Machine-learning estimates for real and hypothetical materials (not simulated directly).

[ML-r2SCAN] V5CrMn4 [P4/mmm], (201) surface: WF = 4.0 eV
[ML-r2SCAN] TiHfWB glass (atomic ratio Ti:Hf:W:B = 71:5:4:20) (remark: a learned potential made the glass; the modulus is about 15% above a fully relaxed glass's): E = 124 GPa
[ML-r2SCAN+rVV10] monoclinic Bi3AsS6(10-1) surface [P21/m], from the bulk band edges: ionization potential (IP) = 5.4 eV
[ML-r2SCAN] LiScO2 [P63/mmc]: CBM effective mass = 1.2 m₀
[ML-r2SCAN] rhombohedral ordered Rb0.5Na0.5NO3 [R-3]: G = 10 GPa
[ML-r2SCAN with HSE06 band edges] monoclinic AgGeSbO5 [C2/c], aluminum-on-germanium substitution (Al(Ge)) (remark: further charges may be stable): (0/-) CTL above the VBM = 1.1 eV
[ML-HSE06] orthorhombic Cs3Tl2Co2AgF13 [Cmmm]: predicted band gap = 0.9 eV
[ML-r2SCAN+rVV10] orthorhombic Ti5MnSb2Te3Se12 [C222]: formation enthalpy = -0.9 eV atom⁻¹
[ML-r2SCAN+rVV10 with HSE06 band edges] Ag (110) contact to 1L-SnSe2 (remark: this method failed a lab check): Schottky barrier height for electrons = 0.0 eV
[ML-r2SCAN] rhombohedral AgGdSiO4 [R3c] (remark: without LO-TO splitting): highest-frequency Γ mode without LO–TO splitting = 981 cm⁻¹
[ML-r2SCAN+rVV10] amorphous Ta71K22Au7 oxide (remark: a learned potential made the glass): E = 67 GPa
[ML-r2SCAN+rVV10 with HSE06 band edges] fcc Au (111) contact on perovskite ScYO3 (110) (remark: this method failed a lab check): Schottky barrier height for electrons = 3.9 eV
[ML-r2SCAN] tetragonal CrAl3(001) surface [I-4m2]: surface energy γ = 1.4 J/m²
[ML-r2SCAN] tetragonal LaMgUTaSi3 [P4/nmm], neutral tantalum-site vacancy (V(Ta)), Ta-rich: defect formation enthalpy ΔH_f = 2.5 eV
[ML-r2SCAN] triclinic PrB2O4F [P-1] (remark: 4f levels left out): predicted band gap = 6.3 eV
[ML-r2SCAN+rVV10] A15 Nb3Au (111)/palmierite-type Sr3V2O8 (0001) (remark: this method failed a lab check): ideal work of separation (W_sep) = 1.8 J/m²
[ML-r2SCAN] Cu [Fm-3m], dilute Ta solute: enthalpy of solution from the pure element = 1.4 eV
[ML-r2SCAN+rVV10 with HSE06 band edges] Cmcm HfSi2(010) on R-3 CdSnF6(01-12) (remark: this method failed a lab check): Schottky barrier height for electrons = 0.2 eV
[ML-HSE06] Cs2KAg2F7 [I4/mmm]: predicted band gap = 0.0 eV
[ML-r2SCAN with HSE06 band edges] Ni2B/InP (110) stack (remark: this method failed a lab check): Schottky barrier height for electrons = 0.3 eV
[ML-r2SCAN] Rb2MgO2 [I4/mmm], (110) surface: ionization potential (IP) = 3.0 eV
[ML-r2SCAN+rVV10] tetragonal VFe4P3O16 [I-4] (remark: without LO-TO splitting): highest-frequency Γ mode without LO–TO splitting = 1125 cm⁻¹
[ML-r2SCAN+U] monoclinic Ti2WO6 [P21/m]: predicted band gap = 0.7 eV
[ML-HSE06] tetragonal dibismuth tritelluride [I4/m], phosphorus-on-tellurium substitution (P(Te)) (remark: further charges may be stable): (+/0) CTL above the VBM = 0.2 eV